Compound; Method; Remark; Estimated Tauc gap [eV]
a-Sb0.78Ga0.16Li0.06; ML-r2SCAN with HSE06's shift; "a learned potential made the glass; this method failed a lab check"; 0.38
a-Ta0.51Nb0.33Ge0.16O2.42; ML-r2SCAN with HSE06's shift; "a learned potential made the glass; this method failed a lab check"; 4.42
amorphous Ta75Ba15Ga10 oxide; ML-r2SCAN with HSE06's shift; "a learned potential made the glass; this method failed a lab check"; 4.77
amorphous Se83Nb17 oxide; ML-r2SCAN with HSE06's shift; "a learned potential made the glass; this method failed a lab check"; 4.03
amorphous silicon aluminum oxynitride (Al/(Si+Al) = 0.35, N/(N+O) = 0.15); ML-r2SCAN with HSE06's shift; "a learned potential made the glass; this method failed a lab check"; 5.95
a-Bi0.62Ge0.2Ta0.18O1.78; ML-r2SCAN with HSE06's shift; "a learned potential made the glass; this method failed a lab check"; 3.74
a-Ta0.62Bi0.23Ti0.09Zn0.06O2.14; ML-r2SCAN with HSE06's shift; "a learned potential made the glass; this method failed a lab check"; 4.24
a-Si0.34Te0.34S0.32; ML-r2SCAN with HSE06's shift; "a learned potential made the glass; this method failed a lab check"; 1.66
amorphous Ni66Ta30Ge4 oxide; ML-r2SCAN with HSE06's shift; "a learned potential made the glass; this method failed a lab check"; 4.45
a-B0.43K0.38Si0.13Sn0.06O1.22; ML-r2SCAN with HSE06's shift; "a learned potential made the glass; this method failed a lab check"; 5.31
amorphous aluminum hafnium strontium oxynitride (Hf/(Al+Hf+Sr) = 0.19, Sr/(Al+Hf+Sr) = 0.08, N/(N+O) = 0.46); ML-r2SCAN with HSE06's shift; "a learned potential made the glass; this method failed a lab check"; 4.03
a-Al0.39Hf0.36La0.25O1.68; ML-r2SCAN with HSE06's shift; "a learned potential made the glass; this method failed a lab check"; 5.75